All values below are estimates from a machine-learned model of what the named method would give, not calculations or measurements. Some random noise has been added.

The surrogate HSE prediction for the interstitial trapping energy (energy before capture minus energy after, neutral charge states throughout) of interstitial S trapped by the vacancy-dopant cluster N4V in silicon is 1.1 eV.
The surrogate HSE trapping energy (energy released when the neutral cluster binds one more neutral interstitial) for one Hf atom in an interstitial position bound to a single Bi3V defect in diamond cubic Si (Fd-3m) is 1.5 eV.
If you need the binding energy (positive if they attract) (between neutral defects) for the phosphorus-scandium pair (P_Si–Sc_i) in zinc-blende Si0.5Ge0.5 (ordered alloy), surrogate HSE gives about 0.6 eV.
In this work, the total association energy (energy released when the vacancy and all dopants come together, all species neutral) for the dopant-decorated vacancy In3BV in α-germanium at the surrogate HSE level is about 3.1 eV.
The table lists the surrogate HSE binding energy (positive if they attract) (between neutral defects) for C on Si's site next to interstitial H in zinc-blende SiGe (F-43m, an ordered alloy) as 1.3 eV.
This section concerns Cd on Ge's site next to interstitial N in zinc-blende SiGe (F-43m, an ordered alloy), whose binding energy (positive if they attract) (between neutral defects) in surrogate HSE is 1.8 eV.
With the surrogate HSE functional, the interstitial detachment energy (cost of moving the added interstitial far from the cluster, all species neutral) for Cl at an interstitial site trapped by a vacancy whose nearest neighbours include two Si in diamond-cubic Ge (Fd-3m) works out to 2.7 eV.
The binding energy (positive if they attract) (between neutral defects) obtained with surrogate HSE for the Bi-Cd pair (BiSi–CdSi) in zincblende Si₀.₅Ge₀.₅ (an ordered alloy) is 1.1 eV.
The table lists the surrogate HSE pairing energy for neutral defects (positive means attraction) for Ag on Si's site next to interstitial Cu in diamond cubic Si (Fd-3m) as 1.24 eV.
As for the antimony-barium pair (SbGe–BaGe) in zincblende SiGe (an ordered alloy), the binding energy (positive if they attract) (between neutral defects) with surrogate HSE comes out at about 0.7 eV.
The E_b (energy cost of separating the pair) for neutral defects obtained with surrogate HSE for Cr on Ge's site next to interstitial Ag in diamond-cubic Ge (Fd-3m) is about 1.4 eV.
